Estimates, from a fitted model

# ML-estimated band-gap energy [eV]; ML-estimated Debye temperature [K]; ML-estimated enthalpy of formation [eV/atom]; ML-estimated high-frequency dielectric constant
Ag$_{2}$ZnH$_{4}$Se$_{2}$O$_{10}$: 3.45 270 -0.89 3.08
Ga2Sn0.7Pb0.3S4: 2.37 250 -0.75 6.8
Ag$_{2}$MgSiSe$_{4}$: 2.50 200 -0.63 5.8
AgTaYb$_{4}$K$_{2}$Se$_{10}$: 1.05 180 -1.51 7.3
LuLa$_{3}$O$_{6}$: 5.21 360 -3.78 3.89
FeK$_{2}$SiSe$_{2}$O$_{8}$: 2.95 360 -1.81 3.15
Zr$_{0.32}$Ta$_{1.68}$N$_{3.03}$O$_{0.12}$: 1.61 490 -1.27 11.0
EuMn5.6Sb1.4O12: 1.72 470 -2.17 5.0
In1.5Ga0.5CuSb3.5: 0.25 220 -0.11 16.8
BaBi$_{0.95}$Sb$_{0.05}$Te$_{3}$: 0.33 160 -0.89 17.8
Tb2Br5: 1.45 150 -2.08 4.65
BiI$_{0.76}$Br$_{0.24}$: 0.19 100 -0.37 9.8
CuRbS$_{6}$: 1.80 220 -0.39 5.3
Li2H3C2.7Se0.3N3O4: 3.92 340 -0.87 2.73
VMnNdO$_{5}$: 1.85 410 -2.87 4.47
MnTlS$_{4}$: 1.70 210 -0.46 7.2
ZrCsN$_{2}$: 2.06 280 -1.10 5.5
LiAlHg2Se4: 1.63 190 -0.71 6.7
FeNbSr$_{2}$O$_{6}$: 2.12 480 -2.91 5.1
CsSn$_{1.3}$Te$_{0.7}$Br$_{5}$: 2.28 110 -1.08 4.03
BBrO: 6.35 200 -1.68 2.71
Se$_{0.15}$Ru$_{0.85}$As$_{2}$: 0.73 410 -0.38 18.9
Pb$_{0.9}$Mn$_{0.1}$Se: 0.37 170 -0.52 19.3
Al$_{0.75}$In$_{0.25}$GaAgS$_{3.5}$: 2.94 270 -0.88 5.2
Cs2ZnO2: 3.82 180 -1.55 3.27
Rb3PtI7: 1.31 110 -0.98 4.46
silver monohydride: 2.02 230 0.19 7.6
LaKCs$_{2}$Br$_{6}$: 5.32 130 -2.18 2.73
RbZn$_{0.94}$Cd$_{0.06}$Sb: 1.01 200 -0.44 8.4
tetragonal Gd$_{4}$Si$_{2}$S$_{2.9}$Te$_{0.1}$Se$_{7}$ (I4$_{1}$/amd, tetragonal): 2.10 230 -1.60 7.5
Ca$_{2}$La$_{0.7}$Nd$_{0.3}$TaO$_{6}$: 4.76 440 -3.47 4.09
Nd2Tc0.15Ir1.85O7: 0.33 380 -2.31 7.6